formula, method, remark, estimated E_Tauc [eV]
"a-ZrAlHfYON (17.7 at.% Zr, 17.3 at.% Al, 4.6 at.% Hf, 2.5 at.% Y, 24.9 at.% O and 33 at.% N)", ML-r2SCAN with HSE06's shift, a learned potential made the glass; this method failed a lab check, 3.29
"a-YSiON (24.5 at.% Y, 17.7 at.% Si, 28.9 at.% O and 28.9 at.% N)", ML-r2SCAN with HSE06's shift, a learned potential made the glass; this method failed a lab check, 3.95
amorphous B52La31Mg17 oxide, ML-r2SCAN with HSE06's shift, a learned potential made the glass; this method failed a lab check, 6.36
"amorphous silicon aluminum titanium oxide (Al/(Si+Al+Ti) = 0.26, Ti/(Si+Al+Ti) = 0.21)", ML-r2SCAN with HSE06's shift, a learned potential made the glass; this method failed a lab check, 4.56
"a-HfInZrON (25 at.% Hf, 7.9 at.% In, 6.7 at.% Zr, 30.2 at.% O and 30.2 at.% N)", ML-r2SCAN with HSE06's shift, a learned potential made the glass; this method failed a lab check, 2.95
"amorphous lanthanum hafnium gallium oxide (Hf/(La+Hf+Ga) = 0.33, Ga/(La+Hf+Ga) = 0.08)", ML-r2SCAN with HSE06's shift, a learned potential made the glass; this method failed a lab check, 5.26
amorphous Si70Ti26B4 oxide, ML-r2SCAN with HSE06's shift, a learned potential made the glass; this method failed a lab check, 4.89
amorphous Hf73Ni27 oxide, ML-r2SCAN with HSE06's shift, a learned potential made the glass; this method failed a lab check, 4.78
amorphous zirconium phosphorus oxide (P/(Zr+P) = 0.2), ML-r2SCAN with HSE06's shift, a learned potential made the glass; this method failed a lab check, 5.22
amorphous tantalum sodium oxide (Na/(Ta+Na) = 0.15), ML-r2SCAN with HSE06's shift, a learned potential made the glass; this method failed a lab check, 4.66
"amorphous zirconium hafnium silicon lanthanum oxide (Hf/(Zr+Hf+Si+La) = 0.23, Si/(Zr+Hf+Si+La) = 0.11, La/(Zr+Hf+Si+La) = 0.08)", ML-r2SCAN with HSE06's shift, a learned potential made the glass; this method failed a lab check, 5.28
"a-In–Ge–Te–Se (26 at.% In, 25 at.% Ge, 22 at.% Te and 27 at.% Se)", ML-r2SCAN with HSE06's shift, a learned potential made the glass; this method failed a lab check, 0.53
amorphous Si29As30Ge7Se34, ML-r2SCAN with HSE06's shift, a learned potential made the glass; this method failed a lab check, 1.53
"amorphous titanium zirconium calcium oxide (Zr/(Ti+Zr+Ca) = 0.21, Ca/(Ti+Zr+Ca) = 0.16)", ML-r2SCAN with HSE06's shift, a learned potential made the glass; this method failed a lab check, 4.24
"a-Si–P–Te–S (6 at.% Si, 19 at.% P, 47 at.% Te and 28 at.% S)", ML-r2SCAN with HSE06's shift, a learned potential made the glass; this method failed a lab check, 0.81
amorphous tungsten silicon oxide (Si/(W+Si) = 0.28), ML-r2SCAN with HSE06's shift, a learned potential made the glass; this method failed a lab check, 4.11
"amorphous germanium aluminum hafnium oxide (Al/(Ge+Al+Hf) = 0.37, Hf/(Ge+Al+Hf) = 0.14)", ML-r2SCAN with HSE06's shift, a learned potential made the glass; this method failed a lab check, 4.79
"amorphous silicon phosphorus aluminum yttrium oxide (P/(Si+P+Al+Y) = 0.29, Al/(Si+P+Al+Y) = 0.19, Y/(Si+P+Al+Y) = 0.13)", ML-r2SCAN with HSE06's shift, a learned potential made the glass; this method failed a lab check, 6.95
amorphous Hf70Zr21La6Si3 oxide, ML-r2SCAN with HSE06's shift, a learned potential made the glass; this method failed a lab check, 5.36
amorphous Si81Fe19 oxide, ML-r2SCAN with HSE06's shift, a learned potential made the glass; this method failed a lab check, 5.10
"amorphous lanthanum tantalum titanium barium oxide (Ta/(La+Ta+Ti+Ba) = 0.25, Ti/(La+Ta+Ti+Ba) = 0.24, Ba/(La+Ta+Ti+Ba) = 0.11)", ML-r2SCAN with HSE06's shift, a learned potential made the glass; this method failed a lab check, 4.73
"amorphous germanium boron niobium oxide (B/(Ge+B+Nb) = 0.2, Nb/(Ge+B+Nb) = 0.06)", ML-r2SCAN with HSE06's shift, a learned potential made the glass; this method failed a lab check, 5.24
amorphous zirconium silicon oxide (Zr₀.₆₇Si₀.₃₃O₂), ML-r2SCAN with HSE06's shift, a learned potential made the glass; this method failed a lab check, 5.35
"amorphous hafnium lutetium silicon oxide (Lu/(Hf+Lu+Si) = 0.13, Si/(Hf+Lu+Si) = 0.07)", ML-r2SCAN with HSE06's shift, a learned potential made the glass; this method failed a lab check, 5.56
"a-Ge–Si–Te (4 at.% Ge, 36 at.% Si and 60 at.% Te)", ML-r2SCAN with HSE06's shift, a learned potential made the glass; this method failed a lab check, 1.15
amorphous As32Ge38Se30, ML-r2SCAN with HSE06's shift, a learned potential made the glass; this method failed a lab check, 0.74
"a-Ga–Ge–Te (19 at.% Ga, 33 at.% Ge and 48 at.% Te)", ML-r2SCAN with HSE06's shift, a learned potential made the glass; this method failed a lab check, 0.58
amorphous Si81Co15Ge4 oxide, ML-r2SCAN with HSE06's shift, a learned potential made the glass; this method failed a lab check, 5.23
"a-PbZrHfON (18.9 at.% Pb, 16.8 at.% Zr, 7.3 at.% Hf, 37.1 at.% O and 20 at.% N)", ML-r2SCAN with HSE06's shift, a learned potential made the glass; this method failed a lab check, 2.69
amorphous yttrium magnesium oxide (Mg/(Y+Mg) = 0.46), ML-r2SCAN with HSE06's shift, a learned potential made the glass; this method failed a lab check, 4.95
"amorphous silicon zirconium barium oxide (Zr/(Si+Zr+Ba) = 0.18, Ba/(Si+Zr+Ba) = 0.11)", ML-r2SCAN with HSE06's shift, a learned potential made the glass; this method failed a lab check, 5.94
"amorphous barium zinc titanium indium oxide (Zn/(Ba+Zn+Ti+In) = 0.34, Ti/(Ba+Zn+Ti+In) = 0.15, In/(Ba+Zn+Ti+In) = 0.12)", ML-r2SCAN with HSE06's shift, a learned potential made the glass; this method failed a lab check, 3.66